Estimated by a model fitted to DFT

crystal	symmetry	case	theory	result
HfO2	-	interstitial Mn atom carrying total charge +2, polar orthorhombic	ML-estimated HSE06	energy barrier for diffusion (excluding formation) 2.86 eV
4H-SiC	P63mc	chlorine on the carbon site beside a chlorine atom occupying a carbon site	surrogate HSE06	energy gain upon Cl_C(-1) + Cl_C(-1) → Cl_C–Cl_C(-2) 0.63 eV
corundum (Al2O3)	-	nearest-neighbor pair of Sc in place of one Al atom and Fe substituting for Al	ML-predicted HSE06	binding energy (positive if they attract) (Fe_Al(+2) + Sc_Al(0) → Fe_Al–Sc_Al(+2)) 0.15 eV